# Learned estimates of DFT results for real and hypothetical materials (not first-principles results)

When monolayer ZrNCl on IrTe2 is calculated with ML-r²SCAN+rVV10, the unrelaxed interfacial cleavage energy is 0.22 J m⁻².
When monoclinic Sc2Bi4O9 [C2] is calculated with ML-DFT-HSE06, the predicted VBM–CBM gap is 3.10 eV.
When hexagonal PdTi4N3 [P6_3/mmc] is calculated with ML-DFT-r2SCAN, the bare plasma frequency ωpl is 3.52 eV.
When trigonal Ac5In2SnTe8 [P3m1] is calculated with ML-r²SCAN+rVV10, the predicted VBM–CBM gap is 0.00 eV.
We ran ML-DFT-r2SCAN on a-SiO2/(Pm,Ga)Ox/a-HfO2 (Pm:Ga = 75:25 in the interlayer) (remark: a learned potential made the glass; this method failed a lab check; the HfO2 is largely crystalline) and found that its ΔVT is -0.436 V.
We ran ML-DFT-HSE06 on Sc on Y's site in RbY3F10 [Fm-3m] (remark: further charges may be stable) and found that its (+/0) charge transition level above the VBM is 1.71 eV.
When cubic Na4Co3Ge3O12Cl [P-43n] (300 K) is calculated with ML-DFT-r2SCAN, the κL (isotopically pure) is 3.3 W/(m·K).
When CsHfVFe3 [P21/m] is calculated with ML-DFT-r2SCAN, the shear modulus is 18.7 GPa.
We ran ML-r²SCAN with HSE06 band edges on PtSb/SiGe(100) (remark: this method failed a lab check) and found that its Ec − EF at the interface is 0.84 eV.
We ran ML-r²SCAN with HSE06 band edges on N on Te's site in Zn2MoO4(TeO3) [P21] (remark: further charges may be stable) and found that its (0/-) charge transition level above the VBM is 2.06 eV.
We ran ML-r²SCAN+rVV10 with HSE06 band edges on P63/mmc CaIn2P2(0001) on R-3m Bi2GeTe4(0001) and found that its Ev(CaIn2P2) - Ev(Bi2GeTe4) is 0.68 eV.
We ran ML-r²SCAN+rVV10 on a-As–Sb–Se (26 at.% As, 9 at.% Sb and 65 at.% Se) (remark: a learned potential made the glass) and found that its elastic modulus (E) is 15.4 GPa.
We ran ML-DFT-r2SCAN on the (2 1 0) surface plane of tetragonal Ni3Te5 [P4_2/n] and found that its work function Φ is 4.74 eV.
We ran ML-RPBE on the (0 1 0) surface plane of orthorhombic NbOsTe4 [Pmn2_1] and found that its work function Φ is 4.67 eV.
When the point defect Al_Ti in triclinic Cs2TiP4O13 [P-1] is calculated with ML-DFT-HSE06 (remark: further charges may be stable), the (0/-) charge transition level above the VBM is 1.12 eV.
We ran ML-DFT-r2SCAN on the (0 1 0) surface plane of monoclinic Ga15CrSi16O48 [Cm] and found that its ionization energy is 4.78 eV.
When the (1 0 0) surface plane of triclinic AuSeO3 [P-1] (from the bulk band edges) is calculated with ML-r²SCAN+rVV10, the ionization energy is 6.16 eV.
When a-Al-B-O-N (cation ratio Al:B = 85:15, N/(N+O) = 0.46) is calculated with ML-DFT-r2SCAN (remark: a learned potential made the glass), the static dielectric constant is 8.8.
We ran ML-r²SCAN+rVV10 with HSE06 band edges on Fm-3m TaC(100) on P212121 BaGeO3(001) (remark: this method failed a lab check) and found that its Ec − EF at the interface is 0.38 eV.
When tetragonal ZnF2(110) on a rhombohedral KLaO2(10-14) substrate is calculated with ML-r²SCAN+rVV10 (remark: this method failed a lab check), the interfacial work of separation is 0.76 J m⁻².
We ran ML-DFT-r2SCAN on trigonal CsBa2(N3)5 [P3_112] (temperature: 300) and found that its mean κ_lat at 300 K with no phonon–isotope scattering (r2SCAN phonon BTE) is 0.73 W/(m·K).
We ran ML-r²SCAN with HSE06 band edges on N on O's site in ZrSnO4 [Pca21] (in the growth that favours it most) (remark: further charges may be stable) and found that its E_form (EF at midgap) is 2.83 eV.
We ran ML-DFT-r2SCAN on the (11-1) surface of In9Ge2ZnBiAs5 [Cm] and found that its surface energy per unit area is 0.47 J m⁻².
When Ti3NbVO11 [P21/m] is calculated with ML-r²SCAN+rVV10, the electron effective mass is 1.85 m₀.